Rough figures, taken from calculations and perturbed at random

Aluminum-site calcium neighboring aluminum-site boron in wurtzite aluminium nitride (space group P6_3mc) was studied in approximate HSE06, where its association energy (isolated defects minus complex) for Fermi level at the valence band maximum equals 0.75 eV.
Within approximate HSE06, gallium-site tin neighboring oxygen-site sulfur in β-gallia is found to have an association energy (isolated defects minus complex) for neutral pair from neutral constituents of 0.28 eV.
Hf on In's site next to a vacancy of Zn in InGaZnO4 (space group P2/m) (an ordered alloy) was studied in approximate HSE06 (remark: the host may rearrange around Hf_In–v_Zn(+1)), where its charge-state transition level (+1/-1) referenced to the VBM equals 0.56 eV.
Within approximate HSE06, Ca on Ga's site next to Fe on Ga's site in wurtzite GaN (space group P63mc) is found to have an association energy (isolated defects minus complex) for Fermi level at the conduction band minimum of -0.49 eV.
Within approximate HSE06, hafnium-site tantalum neighboring oxygen-site sulfur in m-hafnium dioxide (remark: S_O–Ta_Hf(+5) may not be converged; the host may rearrange around S_O–Ta_Hf(+5); a level of S_O–Ta_Hf may be missing) is found to have an association energy (isolated defects minus complex) for S_O (q = +4) + Ta_Hf (q = +1) ⇌ (S_O–Ta_Hf) (q = +5) of -0.88 eV.
Interstitial sodium diffusion in rhombohedral yttrium oxide fluoride (space group R-3m) (q = +1) was studied in approximate HSE06, where its migration energy in the (0 0 1) plane equals 3.02 eV.
Within approximate HSE06, an interstitial copper atom neighboring oxygen-site nitrogen in sapphire (aluminium oxide) (remark: the host may rearrange around N_O–Cu_i(-2)) is found to have a charge-state transition level (0/-2) referenced to the VBM of 7.74 eV.
Vacancy-assisted diffusion of substitutional copper on gold sites in fcc gold (space group Fm-3m) was studied in approximate r2SCAN, where its 3D migration barrier equals 0.51 eV.
Tin-site niobium neighboring oxygen-site nitrogen in cassiterite (stannic oxide) was studied in approximate HSE06 (remark: N_O–Nb_Sn(+6) may not be converged; the host may rearrange around N_O–Nb_Sn(+6)), where its charge-state transition level (+6/+1) referenced to the VBM equals 0.62 eV.
Within approximate HSE06, C on Si's site next to C on Si's site in beta-Si3N4 (space group P63/m) (remark: C_Si–C_Si(-4) may not be converged) is found to have a charge-state transition level (-2/-4) under the CBM of 1.44 eV.
Indium-site silicon neighboring phosphorus-site carbon in zincblende indium(III) phosphide was studied in approximate HSE06, where its association energy (isolated defects minus complex) for Fermi level at the valence band maximum equals 0.62 eV.
A vacant aluminum site neighboring arsenic-site tellurium in zincblende aluminium arsenide was studied in approximate HSE06, where its charge-state transition level (+1/0) under the CBM equals 2.32 eV.
Within approximate HSE06, an interstitial lithium atom neighboring carbon at a substitutional site in diamond-cubic germanium (remark: the host may rearrange around C_Ge–Li_i(-1); at or just beyond a band edge in HSE06) is found to have a charge-state transition level (+1/-1) referenced to the VBM of 0.74 eV.
Within approximate HSE06, a silicon-on-hafnium antisite neighboring a silicon-on-hafnium antisite in hafnium orthosilicate (space group I4_1/amd) (remark: some electrons of Si_Hf–Si_Hf(-4) may be the host's own; Si_Hf–Si_Hf(-4) may not be converged) is found to have a charge-state transition level (-2/-4) referenced to the VBM of 6.3 eV.
Interstitial O next to interstitial O in monoclinic ZrO2 (space group P21/c) was studied in approximate HSE06, where its association energy (isolated defects minus complex) for O_i (q = 0) + O_i (q = +2) ⇌ (O_i–O_i) (q = +2) equals 0.27 eV.
Within approximate HSE06, carbon-site chlorine neighboring silicon-site aluminum in 4H-carborundum is found to have a charge-state transition level (+1/0) referenced to the VBM of 2.01 eV.